Output of a DFT surrogate (not first-principles results)

Formula & Method & Remark & Schottky barrier height for electrons [eV] \\
\hline
P63/mmc Ti2AlN(0001) on I41/a CaWO4(112), fit 3 & ML-r2SCAN+rVV10 with HSE06 band edges & this method failed a lab check & 0.67 \\
monoclinic BiVO₄(010) covered by α-Pt₂Si(112) & ML-r2SCAN+rVV10 with HSE06 band edges & this method failed a lab check & 0.50 \\
cubic AlSb(110) covered by cubic VN(100) & ML-r2SCAN+rVV10 with HSE06 band edges & this method failed a lab check & 1.07 \\
Ruddlesden-Popper Ca₃Ti₂O₇(100) covered by cubic ScAl₃(100) & ML-r2SCAN+rVV10 with HSE06 band edges & this method failed a lab check & 0.19 \\
wurtz-stannite Cu₂CdSiSe₄(010) covered by orthorhombic Cu₃Sn(001) & ML-r2SCAN+rVV10 with HSE06 band edges & this method failed a lab check & 0.50 \\
cubic Mg₂Ge(111) covered by cubic PdCu₃(100) & ML-r2SCAN+rVV10 with HSE06 band edges & this method failed a lab check & 0.04 \\
orthorhombic Ba₂PdF₆(111) covered by orthorhombic PtSi(100) & ML-r2SCAN+rVV10 with HSE06 band edges & this method failed a lab check & 1.44 \\
orthorhombic BiInO₃(010) covered by hexagonal La(0001) & ML-r2SCAN+rVV10 with HSE06 band edges & this method failed a lab check & 1.28 \\
cubic CaSe(100) covered by orthorhombic Pt₃Ge₂(001) & ML-r2SCAN+rVV10 with HSE06 band edges & this method failed a lab check & 1.36 \\
tetragonal AgInS₂(101) covered by CsCl-type SmRh(110) & ML-r2SCAN+rVV10 with HSE06 band edges & this method failed a lab check; 4f levels left out & -0.06 \\
tetragonal Ba₂PbO₄(001) covered by cubic TaN(100) & ML-r2SCAN+rVV10 with HSE06 band edges & this method failed a lab check & -0.13 \\
C-type Dy₂O₃(110) covered by cubic LaPt₂(110) & ML-r2SCAN+rVV10 with HSE06 band edges & this method failed a lab check; 4f levels left out & 1.49 \\
Pm-3m ScRh3(100) on Pnma CaTiO3(010) & ML-r2SCAN+rVV10 with HSE06 band edges & this method failed a lab check & 0.40 \\
Fm-3m Cu(111) on P-4m2 InGaAs2(100) [zincblende (110)] & ML-r2SCAN+rVV10 with HSE06 band edges & this method failed a lab check & -0.03 \\
tetragonal Ba₄Sb₂O(001) covered by cubic TiW(110) [bcc (110)] & ML-r2SCAN+rVV10 with HSE06 band edges & this method failed a lab check & -0.15 \\
cubic MgS(100) covered by orthorhombic HfSi(110) & ML-r2SCAN+rVV10 with HSE06 band edges & this method failed a lab check & 1.35 \\
Sr₅Sb₄(100) [Cmce] covered by orthorhombic CaTi₂O₄(001) & ML-r2SCAN+rVV10 with HSE06 band edges & this method failed a lab check & 0.29 \\
trigonal CaSb₂O₆(10-12) covered by fcc Cu(110) & ML-r2SCAN+rVV10 with HSE06 band edges & this method failed a lab check & 0.88 \\
Pm-3m TiIr3(110) on P42/nmc HfO2(001) & ML-r2SCAN+rVV10 with HSE06 band edges & this method failed a lab check & 2.09 \\
orthorhombic Bi₂O₂S(110) covered by hexagonal Ti₂AlC(0001) & ML-r2SCAN+rVV10 with HSE06 band edges & this method failed a lab check & -0.25 \\
tetragonal K₂PdCl₄(001) covered by TiSi₂(001) [Fddd] & ML-r2SCAN+rVV10 with HSE06 band edges & this method failed a lab check & 0.62 \\
rhombohedral RbLuS₂(0001) covered by hexagonal La(0001) & ML-r2SCAN+rVV10 with HSE06 band edges & this method failed a lab check & 2.99 \\
cubic In₂O₃(100) covered by tetragonal HfH₂(112) & ML-r2SCAN+rVV10 with HSE06 band edges & this method failed a lab check & -0.50 \\
orthorhombic Bi₂Se₃(101) covered by hexagonal Ti₂AlC(0001) & ML-r2SCAN+rVV10 with HSE06 band edges & this method failed a lab check & 0.09 \\
SiC(100) [F-43m] covered by α-W(100) & ML-r2SCAN+rVV10 with HSE06 band edges & this method failed a lab check & 0.46 \\
orthorhombic ZnSiN₂(010) covered by fcc Pt(100) & ML-r2SCAN+rVV10 with HSE06 band edges & this method failed a lab check & 2.73 \\
rhombohedral ZnPtF₆(01-12) covered by bcc Cs(110) & ML-r2SCAN+rVV10 with HSE06 band edges & this method failed a lab check & 0.83 \\
cubic BaO(100) covered by α-Th(100) & ML-r2SCAN+rVV10 with HSE06 band edges & this method failed a lab check & -0.03 \\
α-BiTaO₄(010) covered by hexagonal TaSi₂(10-11) & ML-r2SCAN+rVV10 with HSE06 band edges & this method failed a lab check & 1.48 \\
P63/mmc Cd(10-10) on Fm-3m BaSe(100) & ML-r2SCAN+rVV10 with HSE06 band edges & this method failed a lab check & 0.75 \\
wurtz-stannite Cu₂CdSiS₄(010) covered by CsCl-type PrCd(110) & ML-r2SCAN+rVV10 with HSE06 band edges & this method failed a lab check; 4f levels left out & 0.71 \\
orthorhombic Zn₂SnO₄(001) [spinel (100)] covered by L12 NbIr₃(100) & ML-r2SCAN+rVV10 with HSE06 band edges & this method failed a lab check & 0.01 \\